Crystal  Method  Remark  Schottky barrier height for electrons [eV]
NbS2/MoSSe monolayer (Se side down)  ML-r²SCAN+rVV10 with HSE06 band edges  this method failed a lab check  1.84
Rh(100)/GaS monolayer  ML-r²SCAN+rVV10 with HSE06 band edges  this method failed a lab check  1.05
monolayer GaS on VSe2  ML-r²SCAN+rVV10 with HSE06 band edges  this method failed a lab check  1.58
Ag(100)/PbI2 monolayer  ML-r²SCAN+rVV10 with HSE06 band edges  this method failed a lab check  -0.25
Cu(110)/TiS3 monolayer  ML-r²SCAN+rVV10 with HSE06 band edges  this method failed a lab check  0.20
Bi(0001)/ZrS3 monolayer  ML-r²SCAN+rVV10 with HSE06 band edges  this method failed a lab check  0.10
NiSi2(110)/GeS monolayer  ML-r²SCAN+rVV10 with HSE06 band edges  this method failed a lab check  1.22
ZrSiSe/MoTe2 monolayer  ML-r²SCAN+rVV10 with HSE06 band edges  this method failed a lab check  1.16